1. Ba2Ge3O8 in C2/m, No. 12: ML-r2SCAN shifted to the HSE06 gap optical birefringence at 589 nm 0.032
2. C28H38Br2Cu2Sc2Si2PtS2 in P-1, No. 2: ML-r2SCAN+rVV10 shifted to the HSE06 gap optical birefringence at 589 nm 0.164
3. SrMgO2 in P4/nmm, No. 129: ML-r2SCAN shifted to the HSE06 gap optical birefringence at 589 nm 0.0226
4. KLiHgBr4 in P2_1/m, No. 11: ML-r2SCAN+rVV10 shifted to the HSE06 gap optical birefringence at 589 nm 0.090
5. BeIn2S4 in I-4, No. 82: ML-r2SCAN shifted to the HSE06 gap optical birefringence at 589 nm 0.034
6. Cs2Pt in P63/mmc: ML-r2SCAN+rVV10 shifted to the HSE06 gap optical birefringence at 589 nm 0.167
7. Ra2GeO2S2 in P2_1/m, No. 11: ML-r2SCAN shifted to the HSE06 gap optical birefringence at 589 nm 0.124
8. K2HgCl4 in Cmmm, No. 65: ML-r2SCAN+rVV10 shifted to the HSE06 gap optical birefringence at 589 nm 0.046